Si(110)/LaH$_{2}$ interface by ML-r²SCAN -> interface energy E$_{int}$ 0.19 J/m^2
AlSb(110)/Ni$_{2}$P interface by ML-r²SCAN -> interface energy E$_{int}$ 0.61 J/m^2
GaN(0001)/NiGa interface by ML-r²SCAN -> interface energy E$_{int}$ 1.42 J/m^2
SiGe(110)/VB interface by ML-r²SCAN -> interface energy E$_{int}$ 1.85 J/m^2
Ti2Pd on ZnTe(001) by ML-r²SCAN -> interface energy E$_{int}$ 0.54 J/m^2
Ti5Ge3 on α-Ga2O3(0001) by ML-r²SCAN -> interface energy E$_{int}$ -2.89 J/m^2
Ti3Pt5 on Si(001), with segregated Sb by ML-r²SCAN -> interface energy E$_{int}$ 0.64 J/m^2
Ta2Co on Si(110) by ML-r²SCAN -> interface energy E$_{int}$ 0.26 J/m^2
AlN(000$\bar{1}$)/TiSi interface by ML-r²SCAN -> interface energy E$_{int}$ 2.26 J/m^2
Si(111)/NbPd$_{3}$ interface by ML-r²SCAN -> interface energy E$_{int}$ -0.25 J/m^2
InP(001)/Hf$_{2}$Au interface by ML-r²SCAN -> interface energy E$_{int}$ -0.15 J/m^2
HfB2 on CdTe(001) by ML-r²SCAN -> interface energy E$_{int}$ 1.88 J/m^2
C49-TiSi2 on AlGaSb2(110) by ML-r²SCAN -> interface energy E$_{int}$ 1.14 J/m^2
GaN(000$\bar{1}$)/Mg$_{5}$Ga$_{2}$ interface by ML-r²SCAN -> interface energy E$_{int}$ 0.79 J/m^2
Ti on InAlAs2(001) by ML-r²SCAN -> interface energy E$_{int}$ -0.72 J/m^2
Au2Pb on ZnO(10-10) by ML-r²SCAN -> interface energy E$_{int}$ 0.69 J/m^2